Estimated by a model fitted to DFT

At the ML-r²SCAN+rVV10 level, a cobalt aluminide (110) coating on Sr-terminated SrVO3(001) (remark: this method has passed no lab check, and failed one on pairs that react) shows a work of separation (WoS) of 1.09 J/m².

At the ML-r²SCAN+rVV10 level, P63/mmc Cr2AlC(10-10) on I-43d Th3P4(110) (remark: this method failed a lab check: work of separation) shows a work of interfacial separation of 1.75 J/m².

According to ML-r²SCAN+rVV10, P63/mcm Hf5Al3N(0001) on Fd-3m Si(111) (remark: this method failed a lab check: work of separation) has a work of interfacial separation of 3.69 J/m².

At the ML-r²SCAN+rVV10 level, hexagonal terbium(10-10) deposited on orthorhombic CaTi2O4(021) shows a work of interfacial separation of 3.15 J/m².

According to ML-r²SCAN+rVV10, Fm-3m Pt(111) on Pnma CaH2(011) (remark: this method failed a lab check: work of separation) has a work of interfacial separation of 2.36 J/m².

According to ML-r²SCAN+rVV10, tetragonal cadmium germanium arsenide (110) deposited on olivine-type beryllium aluminate (100) has a work of interfacial separation of 1.36 J/m².

At the ML-r²SCAN+rVV10 level, orthorhombic lead bromide (101) deposited on orthorhombic phosphorus(010) shows a work of interfacial separation of 0.23 J/m².

According to ML-r²SCAN+rVV10, Pm-3n Nb3Te(100) on Fm-3m HfO2(110) (remark: this method failed a lab check: work of separation) has a work of interfacial separation of 2.55 J/m².